# Predictions of a model fitted to DFT for real and hypothetical materials (not simulated directly)

1. ZnB2S4 (space group No. 82): ML-r2SCAN+rVV10 average lattice thermal conductivity κL at 300 K without isotope scattering (Boltzmann transport equation, r2SCAN) 20.4 W/(m·K)
2. P4/nmm PrOCl(001) on I41/a NbO2(100): ML-r2SCAN+rVV10 with HSE06 band edges (remark: 4f levels left out) barrier height for holes going from PrOCl to NbO2 -2.95 eV